## GaAs–GaAsP (P content 6.25%) heterointerface, strained to In0.375Al0.625As (001)
ML-HSE06 with spin–orbit coupling results
remark: this method failed a lab check
CBO (GaAs0.9375P0.0625 relative to GaAs): 0.03 eV

## InGaAs (In content 31.25%)–In0.25Al0.3125Ga0.4375As0.75P0.25 heterointerface, strained to GaAs (001)
ML-HSE06 with spin–orbit coupling results
remark: this method failed a lab check
CBO (In0.25Al0.3125Ga0.4375As0.75P0.25 relative to In0.3125Ga0.6875As): 0.52 eV

## Zn0.125Cd0.4375Mg0.4375S–In0.5Al0.5As0.625Sb0.375 heterointerface, strained to InP (001)
ML-HSE06 with spin–orbit coupling results
remark: this method failed a lab check
CBO (In0.5Al0.5As0.625Sb0.375 relative to Zn0.125Cd0.4375Mg0.4375S): 0.19 eV

## Al0.8125Ga0.1875As/Al0.875Ga0.125As on InP(001)
ML-HSE06 with spin–orbit coupling results
remark: this method failed a lab check
CBO (Al0.875Ga0.125As relative to Al0.8125Ga0.1875As): -0.02 eV

## GaSb/In0.125Al0.875As0.25Sb0.75 on InAs(001)
ML-HSE06 with spin–orbit coupling results
remark: this method failed a lab check
CBO (In0.125Al0.875As0.25Sb0.75 relative to GaSb): 0.34 eV

## SiGe (Ge content 65.625%)–Al0.5Ga0.5As0.9375P0.0625 heterointerface, strained to Si0.25Ge0.75 (001)
ML-HSE06 with spin–orbit coupling results
remark: this method failed a lab check
CBO (Al0.5Ga0.5As0.9375P0.0625 relative to Si0.34375Ge0.65625): 0.27 eV

## In0.6875Al0.25Ga0.0625As–In0.75Ga0.25As0.25P0.75 heterointerface, strained to InP (001)
ML-HSE06 with spin–orbit coupling results
remark: this method failed a lab check
CBO (In0.75Ga0.25As0.25P0.75 relative to In0.6875Al0.25Ga0.0625As): 0.05 eV

## AlPSb (Sb content 43.75%)–In0.5625Al0.125Ga0.3125As heterointerface, strained to GaSb (110)
ML-HSE06 with spin–orbit coupling results
remark: this method failed a lab check
CBO (In0.5625Al0.125Ga0.3125As relative to AlP0.5625Sb0.4375): -0.73 eV

## GaAs–InAlP (In content 50%) heterointerface, strained to Al0.375Ga0.625As (001)
ML-HSE06 with spin–orbit coupling results
remark: this method failed a lab check
CBO (In0.5Al0.5P relative to GaAs): 0.14 eV

## In0.5Ga0.5As0.25P0.75–In0.0625Al0.875Ga0.0625P heterointerface, strained to GaP (001)
ML-HSE06 with spin–orbit coupling results
remark: this method failed a lab check
CBO (In0.0625Al0.875Ga0.0625P relative to In0.5Ga0.5As0.25P0.75): -0.29 eV

## Si–In0.875Ga0.125P0.75Sb0.25 heterointerface, strained to Si0.75Ge0.25 (110)
ML-HSE06 with spin–orbit coupling results
remark: this method failed a lab check
CBO (In0.875Ga0.125P0.75Sb0.25 relative to Si): -0.07 eV

## Si0.21875Ge0.78125/GaAs0.0625Sb0.9375 on InP(110)
ML-HSE06 with spin–orbit coupling results
remark: this method failed a lab check
CBO (GaAs0.0625Sb0.9375 relative to Si0.21875Ge0.78125): 0.58 eV

## AlGaSb (Al content 43.75%)–InAsP (P content 81.25%) heterointerface, strained to InP (001)
ML-HSE06 with spin–orbit coupling results
remark: this method failed a lab check
CBO (InAs0.1875P0.8125 relative to Al0.4375Ga0.5625Sb): -0.68 eV

## InAlAs (In content 25%)–In0.1875Ga0.8125As0.5Sb0.5 heterointerface, strained to InP (001)
ML-HSE06 with spin–orbit coupling results
remark: this method failed a lab check
CBO (In0.1875Ga0.8125As0.5Sb0.5 relative to In0.25Al0.75As): -0.40 eV

## In0.0625Al0.9375P/In0.25Al0.75As on GaAs(110)
ML-HSE06 with spin–orbit coupling results
remark: this method failed a lab check
CBO (In0.25Al0.75As relative to In0.0625Al0.9375P): 0.22 eV

## AlGaP (Al content 87.5%)–In0.0625Al0.9375As0.375P0.625 heterointerface, strained to GaAs (001)
ML-HSE06 with spin–orbit coupling results
remark: this method failed a lab check
CBO (In0.0625Al0.9375As0.375P0.625 relative to Al0.875Ga0.125P): 0.15 eV

## Al0.4375Ga0.5625As0.3125P0.6875/Al0.375Ga0.625P on GaP(001)
ML-HSE06 with spin–orbit coupling results
remark: this method failed a lab check
CBO (Al0.375Ga0.625P relative to Al0.4375Ga0.5625As0.3125P0.6875): 0.04 eV

## AlSb/InP on GaSb(001)
ML-HSE06 with spin–orbit coupling results
remark: this method failed a lab check
CBO (InP relative to AlSb): -0.97 eV

## In0.125Ga0.875As0.125Sb0.875–InAs heterointerface, strained to GaSb (110)
ML-HSE06 with spin–orbit coupling results
remark: this method failed a lab check
CBO (InAs relative to In0.125Ga0.875As0.125Sb0.875): -0.71 eV

## In0.1875Al0.8125As0.4375Sb0.5625–ZnSeTe (Te content 93.75%) heterointerface, strained to InP (001)
ML-HSE06 with spin–orbit coupling results
remark: this method failed a lab check
CBO (ZnSe0.0625Te0.9375 relative to In0.1875Al0.8125As0.4375Sb0.5625): 0.27 eV

## In0.3125Al0.6875N/In0.0625Al0.4375Ga0.5N on GaN(10−10)
ML-HSE06 with spin–orbit coupling results
remark: this method failed a lab check
CBO (In0.0625Al0.4375Ga0.5N relative to In0.3125Al0.6875N): 0.45 eV

## InAlN (In content 6.25%)–In0.3125Al0.1875Ga0.5N heterointerface, strained to GaN (0001)
ML-HSE06 with spin–orbit coupling results
remark: this method failed a lab check
CBO (In0.3125Al0.1875Ga0.5N relative to In0.0625Al0.9375N): -1.56 eV

## Al0.3125Ga0.6875As0.75P0.25–In0.75Al0.25As0.75Sb0.25 heterointerface, strained to GaSb (001)
ML-HSE06 with spin–orbit coupling results
remark: this method failed a lab check
CBO (In0.75Al0.25As0.75Sb0.25 relative to Al0.3125Ga0.6875As0.75P0.25): -0.14 eV

## InGaAs (In content 43.75%)–In0.375Al0.3125Ga0.3125As heterointerface, strained to InP (001)
ML-HSE06 with spin–orbit coupling results
remark: this method failed a lab check
CBO (In0.375Al0.3125Ga0.3125As relative to In0.4375Ga0.5625As): 0.32 eV